Approximate values: calculated results with some random noise added.

For reference, the approximate r2SCAN+rVV10 with HSE06 band edges conduction offset (film less substrate) for Pnnm FeP₂(101) grown on Amm2 BaTiO₃(100) is about 0.32 eV.
Note on the (Ti_Al + Si_Al) complex in wurtzite AlN: binding energy (positive if they attract) (Si_Al(+1) + Ti_Al(-1) → Si_Al–Ti_Al(0)) with approximate r2SCAN is about 0.54 eV.
The entry for a (10-11) grain boundary in Ru with O at interstitial site 1, in a 2-fold supercell records the approximate r2SCAN (Ansatz, on a learned potential's structure, mesh ang: 32) segregation energy per defect as -0.81 eV.
Approximate r2SCAN with HSE06 band edges | CoGa on β-Ga₂O₃(100) (remark: this method failed its lab check) | electron barrier | 1.11 eV
The approximate r2SCAN with HSE06 band edges functional places the hole barrier for Mg on AlSb(001) (remark: this method failed a lab check: a barrier's change between two contacts on one III–V crystal; this method failed a lab check: a barrier's change between two nitrides or other such compounds on Si or Ge) at about 0.51 eV.
For the segregation energy (from the interior of GaAs) of Cu as an interstitial at the interface of GaAs on Ge(001) (1.55×10¹⁴ per cm²) (remark: another sort of site lies lower), approximate r2SCAN yields -0.41 eV.
The approximate r2SCAN+rVV10 with HSE06 band edges data give the hole barrier from the lower sheet into the upper for a bilayer with ZrSSe on top of W₀.₇₅Mo₀.₂₅Se₂ (remark: this method failed a lab check: barrier for holes) as about 0.6 eV.
For a Ti₃Tl electrode on amorphous HfO₂ (remark: a learned potential made the glass), the unrelaxed work of separation expected from approximate r2SCAN is 3.0 J/m².
Density functional theory with approximate r2SCAN+rVV10 with HSE06 band edges puts the hole barrier from the lower sheet into the upper for a bilayer with CdCl₂ on top of SrFI (remark: this method failed a lab check: barrier for holes) at 1.7 eV.
